# Predictions of a model fitted to DFT for materials that may not exist

Calculations on orthorhombic PdTiMg6 (No. 38) with ML-r²SCAN yield a cohesive energy per atom of 2.50 eV/atom.

Calculations on orthorhombic HfS (hafnium monosulfide) (No. 62) with ML-r2SCAN+rVV10 yield a cohesive energy per atom of 6.51 eV/atom.

With ML-r²SCAN, we obtain for monoclinic Mg4HfCeSr4O12 (No. 4) a cohesive energy per atom of 5.87 eV/atom.

With ML-r2SCAN+rVV10, we obtain for orthorhombic Sn4S5 (No. 71) a cohesive energy per atom of 3.67 eV/atom.

Calculations on orthorhombic SeSn2Sb (No. 59) with ML-r2SCAN+rVV10 yield a cohesive energy per atom of 3.32 eV/atom.

With ML-r2SCAN+rVV10, we obtain for monoclinic Hf2ZrSr3P6 (No. 12) a cohesive energy per atom of 5.34 eV/atom.

Calculations on SrRhAuSi2 (I-4m2) with ML-r²SCAN yield a cohesive energy per atom of 4.67 eV/atom.

With ML-r2SCAN+rVV10, we obtain for trigonal H19C11N17 (No. 157) a cohesive energy per atom of 4.44 eV/atom.

Calculations on orthorhombic Ir2Rh3W (No. 59) with ML-r²SCAN yield a cohesive energy per atom of 6.65 eV/atom.

Calculations on tetragonal SPd9Ga2 (No. 129) with ML-r²SCAN yield a cohesive energy per atom of 4.15 eV/atom.

With ML-r²SCAN, we obtain for rhombohedral TaK3TeSe3 (No. 160) a cohesive energy per atom of 3.77 eV/atom.

With ML-r²SCAN, we obtain for orthorhombic W2Zn2Se3S3F4 (No. 63) a cohesive energy per atom of 4.15 eV/atom.

Calculations on orthorhombic Mn6Rh5 (No. 71) with ML-r²SCAN yield a cohesive energy per atom of 4.66 eV/atom.

With ML-r2SCAN+rVV10, we obtain for tetragonal Ga5Cu3Ba2 (No. 115) a cohesive energy per atom of 3.50 eV/atom.

With ML-r²SCAN, we obtain for Sb2Pd4Ge5 (Fmmm) a cohesive energy per atom of 3.88 eV/atom.

Calculations on NbRh2Ga3 (P4/mmm) with ML-r²SCAN yield a cohesive energy per atom of 4.90 eV/atom.

With ML-r2SCAN+rVV10, we obtain for orthorhombic Rb4FBr2Cl (No. 74) a cohesive energy per atom of 3.32 eV/atom.

With ML-r2SCAN+rVV10, we obtain for monoclinic VUCsO6 (No. 14) a cohesive energy per atom of 6.18 eV/atom.

Calculations on C14H14Tl2I2N4 (C2/c) with ML-r2SCAN+rVV10 yield a cohesive energy per atom of 4.70 eV/atom.

With ML-r²SCAN, we obtain for monoclinic OsCeCd2O6 (No. 14) a cohesive energy per atom of 5.06 eV/atom.

With ML-r²SCAN, we obtain for tetragonal KSbTe2 (No. 141) a cohesive energy per atom of 2.55 eV/atom.

Calculations on La3Ag4In2 (C2/m) with ML-r²SCAN yield a cohesive energy per atom of 3.54 eV/atom.

With ML-r²SCAN, we obtain for Nb4CAs2N (P-3m1) a cohesive energy per atom of 6.37 eV/atom.

Calculations on trigonal Ag7Cu7Ga4La2 (No. 164) with ML-r²SCAN yield a cohesive energy per atom of 3.49 eV/atom.